monoclinic AgSnTeO6 [C2/c], T/K = 300 by ML-r2SCAN meta-GGA -> median speed (heat carriers) 2.50 km/s
monoclinic strontium nickel copper oxide Sr2NiCuO4 [P2/m], T/K = 300 by ML-r²SCAN+U -> median speed (heat carriers) 3.11 km/s
trigonal SrSiPbO6 [P-31c], T/K = 300 by ML-r2SCAN meta-GGA -> median speed (heat carriers) 2.64 km/s
orthorhombic gadolinium iron oxide GdFe3O6 [Pnma], T/K = 300 by ML-r2SCAN meta-GGA -> median speed (heat carriers) 3.19 km/s
monoclinic BaPbSiO5 [C2/c], T/K = 300 by ML-r2SCAN meta-GGA -> median speed (heat carriers) 2.25 km/s
monoclinic GeSeS [P2_1/c], T/K = 300 by ML-r2SCAN meta-GGA -> median speed (heat carriers) 1.69 km/s
triclinic Na6CuB4O10 [P-1], T/K = 300 by ML-r2SCAN meta-GGA -> median speed (heat carriers) 2.82 km/s
monoclinic lithium manganese oxide Li8MnO6 [P2_1/c], T/K = 300 by ML-r²SCAN+U -> median speed (heat carriers) 4.81 km/s
CuBTeS [P-6m2], at 300 K by ML-r2SCAN meta-GGA -> median speed (heat carriers) 2.51 km/s
Cu2Cr3SbS8 [R-3m], at 300 K by ML-r2SCAN meta-GGA -> median speed (heat carriers) 2.99 km/s
monoclinic Sr3CaSi2O8 [C2/c], T/K = 300 by ML-r2SCAN meta-GGA -> median speed (heat carriers) 2.53 km/s
monoclinic barium strontium magnesium hydride Ba3SrMg4H16 [Cm], T/K = 300 by ML-r2SCAN meta-GGA -> median speed (heat carriers) 2.56 km/s